Estimates for ideal, clean interfaces

formula & functional & remark & interfacial work of separation [J m⁻²] \\
\hline
YSi$_{2}$(001) [I4$_{1}$/amd] covered by RhSi(110) [P2$_{1}$3] & ML-predicted r²SCAN+rVV10 & - & 2.34 \\
AlN(11$\bar{2}$0) [P6$_{3}$mc] covered by SrSn(010) [Cmcm] & ML-predicted r²SCAN+rVV10 & this method failed a lab check: work of separation & 0.79 \\
CaNb$_{2}$O$_{4}$(010) [Pbcm] covered by VTc(100) [Pm$\bar{3}$m] & ML-predicted r²SCAN+rVV10 & this method failed a lab check: work of separation & 1.19 \\
CoAsS(010) [Pca2$_{1}$] covered by NdOCl(001) [P4/nmm] & ML-predicted r²SCAN+rVV10 & - & 0.78 \\
MnIr(110) [P4/mmm] covered by CrSb(0001) [P6$_{3}$/mmc] & ML-predicted r²SCAN+rVV10 & - & 2.97 \\
Ru(10$\bar{1}$1) [P6$_{3}$/mmc] covered by NbTe$_{2}$(20$\bar{1}$) [C2/m] & ML-predicted r²SCAN+rVV10 & - & 2.14 \\
V$_{3}$Ge(110) [Pm$\bar{3}$n] covered by HfW$_{2}$(110) [Fd$\bar{3}$m] & ML-predicted r²SCAN+rVV10 & - & 5.92 \\
P6/mmm VB2(10-12) on Pm-3m TmAu(110) & ML-predicted r²SCAN+rVV10 & - & 3.19 \\
YCuO$_{2}$(10$\bar{1}$0) [P6$_{3}$/mmc] covered by MoO$_{2}$(100) [P2$_{1}$/c] & ML-predicted r²SCAN+rVV10 & this method failed a lab check: work of separation & 1.18 \\
SrSe(100) [Fm$\bar{3}$m] covered by PtSn(10$\bar{1}$1) [P6$_{3}$/mmc] & ML-predicted r²SCAN+rVV10 & this method failed a lab check: work of separation & 1.11 \\
Ca$_{3}$PN(110) [Pm$\bar{3}$m] covered by ZrRu(100) [Pm$\bar{3}$m] & ML-predicted r²SCAN+rVV10 & this method failed a lab check: work of separation & 1.84 \\
Pnma TiSi(210) on R-3 NiTiO3(10-11) & ML-predicted r²SCAN+rVV10 & this method failed a lab check: work of separation & 1.83 \\
Li(110) in contact with TiSi$_{2}$(010) (C54 type) & ML-predicted r²SCAN+rVV10 & this method has passed no lab check, and failed one on pairs that react & 1.84 \\
CuAu(110) [P4/mmm] covered by Cr$_{3}$Si(110) [Pm$\bar{3}$n] & ML-predicted r²SCAN+rVV10 & - & 3.76 \\
Ba$_{2}$TiO$_{4}$(001) [P2$_{1}$/c] covered by IrGe$_{4}$(10$\bar{1}$0) [P3$_{1}$21] & ML-predicted r²SCAN+rVV10 & this method failed a lab check: work of separation & 1.13 \\
KBr(100) [Fm$\bar{3}$m] covered by MgTa$_{2}$O$_{6}$(100) [P4$_{2}$/mnm] & ML-predicted r²SCAN+rVV10 & - & 0.46 \\
Cu$_{2}$ZnSnS$_{4}$(100) [I$\bar{4}$] covered by PdCu$_{3}$(100) [Pm$\bar{3}$m] & ML-predicted r²SCAN+rVV10 & this method failed a lab check: work of separation & 1.96 \\
LiNbO$_{2}$(0001) [P6$_{3}$/mmc] covered by B$_{6}$P(01$\bar{1}$2) [R$\bar{3}$m] & ML-predicted r²SCAN+rVV10 & - & 0.88 \\
Ba$_{3}$Nb$_{2}$O$_{8}$(0001) [R$\bar{3}$m] covered by Rb$_{2}$TeCl$_{6}$(111) [Fm$\bar{3}$m] & ML-predicted r²SCAN+rVV10 & - & 0.31 \\
Pnma Ni2Si(001) on R-3 MgTiO3(10-14) & ML-predicted r²SCAN+rVV10 & this method failed a lab check: work of separation & 1.44 \\
Mg(0001) in contact with rutile-structured OsO$_{2}$(101) & ML-predicted r²SCAN+rVV10 & this method has passed no lab check, and failed one on pairs that react & 2.83 \\
YGa$_{2}$(0001) [P6/mmm] covered by PtSn(10$\bar{1}$0) [P6$_{3}$/mmc] & ML-predicted r²SCAN+rVV10 & - & 2.53 \\
Fe(110) in contact with orthorhombic perovskite-structured CaZrO$_{3}$(001) & ML-predicted r²SCAN+rVV10 & this method failed a lab check: a work of adhesion's change between two substrates & 1.66 \\
Al(001) on VB(111) (CrB structure) & ML-predicted r²SCAN+rVV10 & this method has passed no lab check, and failed one on pairs that react & 3.43 \\
WSe$_{2}$(0001) [P6$_{3}$/mmc] covered by LaGa$_{2}$(0001) [P6/mmm] & ML-predicted r²SCAN+rVV10 & this method failed a lab check: work of separation & 1.25 \\
Pm-3m LuMg(110) on I4/mmm TiAl3(112) & ML-predicted r²SCAN+rVV10 & - & 2.7 \\
NaHoS$_{2}$(10$\bar{1}$4) [R$\bar{3}$m] covered by CuInSe$_{2}$(110) [I$\bar{4}$2d] & ML-predicted r²SCAN+rVV10 & - & 0.54 \\
GaSe(0001) [P6$_{3}$/mmc] covered by YGe$_{3}$(010) [Cmcm] & ML-predicted r²SCAN+rVV10 & this method failed a lab check: work of separation & 1.01 \\
Im-3m Ta(110) on I4/mmm Sr4As2O(001) & ML-predicted r²SCAN+rVV10 & this method failed a lab check: work of separation & 1.48 \\
Ga$_{2}$Te$_{5}$(101) [I4/m] covered by SrTiO$_{3}$(110) [Pm$\bar{3}$m] & ML-predicted r²SCAN+rVV10 & - & 0.85 \\
NiAl(110) on Li2O(111) (antifluorite structure) & ML-predicted r²SCAN+rVV10 & this method failed a lab check: a work of adhesion's change between two substrates & 0.62 \\
NiGe(101) [Pnma] covered by Co$_{2}$FeAl(111) [Fm$\bar{3}$m] & ML-predicted r²SCAN+rVV10 & - & 4.06 \\